ML-r2SCAN meta-GGA gives amorphous As-Se-Mo-Sb (25 at.% Se, 14 at.% Mo and 12 at.% Sb, balance As) (remark: a learned potential made the glass) an ε(0) of 19.3.

ML-r²SCAN+U and HSE06 predicts that Mg2MnSbO6 [P1] has an electronic part of the relative permittivity (εel) of 3.98.

ML-r²SCAN+rVV10 predicts that a (100) slab of HgP2 [I4_122] has an E_surf of 0.63 J m-2.

ML-r²SCAN+U gives the (001) surface of Ca2NiTeO6 [I4/m] an E_surf of 1.44 J m-2.

ML-r²SCAN+rVV10 with HSE06 band edges predicts that Amm2 BaTiO3(100) on Fdd2 Au2O3(010), fit 2 has a valence band step from Au2O3 to BaTiO3 of -0.63 eV.

ML-r²SCAN+U+rVV10 and HSE06 gives LiTi2I6 [P-1] an electronic part of the relative permittivity (εel) of 4.95.

ML-r²SCAN+rVV10 predicts that amorphous Mo57Si38N5 at 2.046 g/cm³ (remark: a learned potential made the glass) has a formation energy of -0.01 eV atom⁻¹.

ML-r2SCAN meta-GGA predicts that a neutral Cr-site vacancy in Y2CrO6 [C2/c] (Cr-rich) has an E_f of 10.52 eV.